ML estimates for materials that may not exist.

crystal  method  remark  result
C2/c YNbO4(22-1) on Cmcm MgTi2O5(001)  ML-r²SCAN+rVV10 with HSE06 band edges  -  valence band offset ΔE_v (positive if lower in MgTi2O5) -0.15 eV
Pna21 magnesium silicon nitride (010)/Fddd scandium(III) selenide (001) interface  ML-r²SCAN+rVV10 with HSE06 band edges  -  valence band offset ΔE_v (positive if lower in Sc2Se3) -1.29 eV
Fm-3m LiI(100) on F-43m GaAs(110)  ML-r²SCAN+rVV10 with HSE06 band edges  -  valence band offset ΔE_v (positive if lower in GaAs) -1.48 eV
P-4m2 InGaSb2 (100) [zincblende (110)]/Cmcm BaPdS2 (110) interface  ML-r²SCAN+rVV10 with HSE06 band edges  -  valence band offset ΔE_v (positive if lower in BaPdS2) 1.00 eV
R-3m strontium nitride bromide (10-14)/Pnnm ruthenium diantimonide (110) interface  ML-r²SCAN+rVV10 with HSE06 band edges  -  valence band offset ΔE_v (positive if lower in RuSb2) -0.63 eV
R-3m Bi4Te3 (10-11)/I-4 zinc indium telluride (100) interface  ML-r²SCAN+rVV10 with HSE06 band edges  -  valence band offset ΔE_v (positive if lower in ZnIn2Te4) 0.64 eV
F-43m indium antimonide (110)/F-43m indium phosphide (111)B interface, lattice match 3  ML-r²SCAN+rVV10 with HSE06 band edges  -  valence band offset ΔE_v (positive if lower in InP) 0.65 eV
I41/amd yttrium phosphate (100)/Fd-3m silicon (111) interface, lattice match 2  ML-r²SCAN+rVV10 with HSE06 band edges  -  valence band offset ΔE_v (positive if lower in Si) -4.67 eV
P-4m2 AlInAs2 (100) [zincblende (110)]/P-43m copper tantalum selenide (100) interface  ML-r²SCAN+rVV10 with HSE06 band edges  -  valence band offset ΔE_v (positive if lower in Cu3TaSe4) 0.39 eV
F-43m zinc sulfide (100)/F-43m gallium arsenide (100) interface  ML-r²SCAN+rVV10 with HSE06 band edges  -  valence band offset ΔE_v (positive if lower in GaAs) -1.33 eV
Fm-3m MgS(100) on P-3m1 Pr2O3(0001)  ML-r²SCAN+rVV10 with HSE06 band edges  4f levels left out  valence band offset ΔE_v (positive if lower in Pr2O3) 1.00 eV
Fm-3m Na2O(111) on I4/mcm TlInSe2(100)  ML-r²SCAN+rVV10 with HSE06 band edges  -  valence band offset ΔE_v (positive if lower in TlInSe2) 0.46 eV
Pnnm ruthenium diarsenide (001)/P21/m zirconium trisulfide (001) interface  ML-r²SCAN+rVV10 with HSE06 band edges  -  valence band offset ΔE_v (positive if lower in ZrS3) 1.07 eV
P-4m2 Si3Ge (110) [diamond structure (100)]/Fd-3m carbon (100) interface  ML-r²SCAN+rVV10 with HSE06 band edges  -  valence band offset ΔE_v (positive if lower in C) 0.57 eV
Pnma antimony trisulfide (100)/R-3c rhodium trifluoride (11-20) interface  ML-r²SCAN+rVV10 with HSE06 band edges  -  valence band offset ΔE_v (positive if lower in RhF3) 1.03 eV
I41/amd GdVO4(110) on F-43m SiGe(110)  ML-r²SCAN+rVV10 with HSE06 band edges  4f levels left out  valence band offset ΔE_v (positive if lower in SiGe) -3.99 eV
P42/mnm germanium dioxide (100)/R-3m KErSe2 (10-11) interface, lattice match 2  ML-r²SCAN+rVV10 with HSE06 band edges  4f levels left out  valence band offset ΔE_v (positive if lower in KErSe2) -3.11 eV
Pcca BiGaO3 (001)/Pm-3m lanthanum aluminate (110) interface  ML-r²SCAN+rVV10 with HSE06 band edges  -  valence band offset ΔE_v (positive if lower in LaAlO3) 0.75 eV
R-3c alumina (0001)/P-4m2 Si3Ge (112) [diamond structure (110)] interface  ML-r²SCAN+rVV10 with HSE06 band edges  -  valence band offset ΔE_v (positive if lower in Si3Ge) -3.73 eV
Fm-3m NaCl(100) on Fm-3m Cs2SnCl6(111)  ML-r²SCAN+rVV10 with HSE06 band edges  -  valence band offset ΔE_v (positive if lower in Cs2SnCl6) 0.47 eV
P4/nmm SrTiN2 (001)/R-3m boron (11-20) interface  ML-r²SCAN+rVV10 with HSE06 band edges  -  valence band offset ΔE_v (positive if lower in B) -1.75 eV
Fd-3m silicon (100)/P-4m2 InGaP2 (100) [zincblende (110)] interface  ML-r²SCAN+rVV10 with HSE06 band edges  -  valence band offset ΔE_v (positive if lower in InGaP2) 0.27 eV
P-421m AgYTe2 (100)/Imma nickel ferrite (010) [spinel (110)] interface, lattice match 2  ML-r²SCAN+rVV10 with HSE06 band edges  -  valence band offset ΔE_v (positive if lower in NiFe2O4) 1.56 eV
Pnma SrCO3(001) on Pnma SnSe(100)  ML-r²SCAN+rVV10 with HSE06 band edges  -  valence band offset ΔE_v (positive if lower in SnSe) -2.14 eV
Pnma praseodymium scandate (001)/I-42d copper indium diselenide (101) interface  ML-r²SCAN+rVV10 with HSE06 band edges  4f levels left out  valence band offset ΔE_v (positive if lower in CuInSe2) -2.22 eV
P42/nmc ZrO2(101) on F-43m BN(100)  ML-r²SCAN+rVV10 with HSE06 band edges  -  valence band offset ΔE_v (positive if lower in BN) -2.07 eV
Pbam lead zirconate (001)/I-42d CuBS2 (101) interface, lattice match 3  ML-r²SCAN+rVV10 with HSE06 band edges  -  valence band offset ΔE_v (positive if lower in CuBS2) -1.33 eV
Ibam SiSe2(010) on Pnma PbCl2(100)  ML-r²SCAN+rVV10 with HSE06 band edges  -  valence band offset ΔE_v (positive if lower in PbCl2) 1.77 eV
P63/mmc molybdenum disulfide (0001)/F-43m gallium arsenide (100) interface  ML-r²SCAN+rVV10 with HSE06 band edges  -  valence band offset ΔE_v (positive if lower in GaAs) -0.94 eV
Pm-3m BaSnO3(110) on P-43m Cu3TaTe4(110)  ML-r²SCAN+rVV10 with HSE06 band edges  -  valence band offset ΔE_v (positive if lower in Cu3TaTe4) -2.58 eV
P-3m1 ZrS2(0001) on Pm-3m SrTiO3(110), fit 3  ML-r²SCAN+rVV10 with HSE06 band edges  -  valence band offset ΔE_v (positive if lower in SrTiO3) 0.30 eV
Immm LiC (011)/P21/c barium orthotitanate (10-1) interface  ML-r²SCAN+rVV10 with HSE06 band edges  -  valence band offset ΔE_v (positive if lower in Ba2TiO4) 0.21 eV